Estimates from a network trained on simulations for real and hypothetical materials (not calculations):

[an ML model of the study of adsorption in HSE06+D4 (starting from r2SCAN's structures)] TiZn₈Ni₃Pd₈Rh (102) (P2₁/m, #11): HSE06+D4 adsorption energy of sulfur = -2.2 eV
[ML-HSE06] Cd₂Te₃I₄ (P-3m1, #164): estimated bandgap energy = 1.2 eV
[ML-r²SCAN] Mg₂BWO₅N (011) (P1, #1): specific surface energy = 1.0 J/m^2
[ML-r2SCAN+rVV10] body-centered tetragonal In (101)/cubic MgAu (110) interface (remark: this method failed a lab check): interface separation energy = 1.4 J/m^2